Surrogate-model predictions

At the surrogate r2SCAN+rVV10 level, YGe3(010) on Ca3WO6(10-1) (remark: this method failed a lab check: work of separation) shows a work of separation W_sep of 1.75 J/m2.
At the surrogate r2SCAN+rVV10 level, TaTe2(20-1) on La4Ti3O12(0001) (remark: this method failed a lab check: work of separation) shows a work of separation W_sep of 0.46 J/m2.
According to surrogate r2SCAN+rVV10, IrO2(100) on CsCuO(110) (remark: this method failed a lab check: work of separation) has a work of separation W_sep of 0.97 J/m2.
According to surrogate r2SCAN+rVV10, NbPd3(112) on TaO2(100) has a work of separation W_sep of 2.14 J/m2.
At the surrogate r2SCAN+rVV10 level, the Co(0001)/V-terminated aluminium diboride-type VB2(0001) interface (remark: this method has passed no lab check, and failed one on pairs that react) shows a work of separation W_sep of 5.35 J/m2.
At the surrogate r2SCAN+rVV10 level, MnPt(001) on K2SiF6(111) (remark: this method failed a lab check: work of separation) shows a work of separation W_sep of 0.28 J/m2.
At the surrogate r2SCAN+rVV10 level, Li2Te(111) on SrWO4(112) shows a work of separation W_sep of 0.54 J/m2.
According to surrogate r2SCAN+rVV10, I4/mmm VNi3(112) on I-42d CuGaSe2(101) (remark: this method failed a lab check: work of separation) has a work of separation W_sep of 2.17 J/m2.
At the surrogate r2SCAN+rVV10 level, TiRe(100) on BiSe2(10-1) (remark: this method failed a lab check: work of separation) shows a work of separation W_sep of 3.37 J/m2.
According to surrogate r2SCAN+rVV10, P4/nmm Ba2OTe(001) on Pnma Sb2S3(100) has a work of separation W_sep of 0.31 J/m2.
According to surrogate r2SCAN+rVV10, TbHg(111) on ZnSiO3(100) (remark: this method failed a lab check: work of separation) has a work of separation W_sep of 2.78 J/m2.
According to surrogate r2SCAN+rVV10, AuZn(100) on Rh(111) has a work of separation W_sep of 3.7 J/m2.
At the surrogate r2SCAN+rVV10 level, CoAl(110) on Pt3Ge(112) shows a work of separation W_sep of 3.87 J/m2.
According to surrogate r2SCAN+rVV10, P4/mbm V3B2(110) on Pm-3m MgPd(100) has a work of separation W_sep of 4.09 J/m2.
At the surrogate r2SCAN+rVV10 level, Zr5Te4(100) on ScNiBi(110) (remark: this method failed a lab check: work of separation) shows a work of separation W_sep of 0.83 J/m2.
At the surrogate r2SCAN+rVV10 level, LaTe(100) on CdF2(111) (remark: this method failed a lab check: work of separation) shows a work of separation W_sep of 1.05 J/m2.
At the surrogate r2SCAN+rVV10 level, SrRuO3(010) on orthorhombic SrZrO3(101) (remark: this method failed a lab check: work of separation) shows a work of separation W_sep of 3.44 J/m2.
At the surrogate r2SCAN+rVV10 level, Mo3Si(110) on AgCuS(010) (remark: this method failed a lab check: work of separation) shows a work of separation W_sep of 3.16 J/m2.
At the surrogate r2SCAN+rVV10 level, NdSb(100) on Zr9S2(001) shows a work of separation W_sep of 1.91 J/m2.
According to surrogate r2SCAN+rVV10, I4/mcm Mo2B(001) on I4/mmm In(001) has a work of separation W_sep of 2.54 J/m2.
According to surrogate r2SCAN+rVV10, Zr2Ni(101) on HoS(100) has a work of separation W_sep of 1.92 J/m2.
According to surrogate r2SCAN+rVV10, SrSnO3(001) on MoSe2(0001) has a work of separation W_sep of 0.42 J/m2.
According to surrogate r2SCAN+rVV10, Mo5Ge3(110) on NbGe2(0001) has a work of separation W_sep of 3.61 J/m2.
At the surrogate r2SCAN+rVV10 level, monoclinic BiVO4(010) on SiO2(001) (I-42d) shows a work of separation W_sep of 2.44 J/m2.